Estimates for ideal, clean interfaces

- orthorhombic RuB₂ (100)/α-Ti₃AlC₂ (0001) junction: surrogate r2SCAN+rVV10 interfacial work of separation 4.87 J m-2
- fcc Pb (100)/cubic ZrIr₃ (100) junction: surrogate r2SCAN+rVV10 interfacial work of separation 2.91 J m-2
- cubic TmMg (100)/C15 YRh₂ (111) junction: surrogate r2SCAN+rVV10 interfacial work of separation 3.27 J m-2
- P4/nmm TaMoN(001) on Pnma SrCO3(001): surrogate r2SCAN+rVV10 (remark: this method failed a lab check: work of separation) interfacial work of separation 0.97 J m-2
- Im-3m Fe(110) on P-421c Pd4Se(100): surrogate r2SCAN+rVV10 interfacial work of separation 3.75 J m-2
- cubic LuMg (100)/rhombohedral NaInSe₂ (11-20) junction: surrogate r2SCAN+rVV10 (remark: this method failed a lab check: work of separation) interfacial work of separation 2.58 J m-2
- rhombohedral NiS (10-11)/zinc-blende BeTe (110) junction: surrogate r2SCAN+rVV10 (remark: this method failed a lab check: work of separation) interfacial work of separation 0.59 J m-2
- Fm-3m TiN(100) on Fd-3m HfW2(110): surrogate r2SCAN+rVV10 interfacial work of separation 3.25 J m-2
- Re (0001) in contact with LiF (001): surrogate r2SCAN+rVV10 (remark: this method failed a lab check: a work of adhesion's change between two substrates) interfacial work of separation 0.37 J m-2
- Fm-3m Au(111) on Fm-3m ScAs(100): surrogate r2SCAN+rVV10 interfacial work of separation 1.54 J m-2
- scheelite-type CaZnF₄ (101)/cubic LaN (100) junction: surrogate r2SCAN+rVV10 interfacial work of separation 1.27 J m-2
- rhombohedral MoS₂ (0001)/orthorhombic Zn₂SnO₄ (010) [spinel (110)] junction: surrogate r2SCAN+rVV10 interfacial work of separation 0.49 J m-2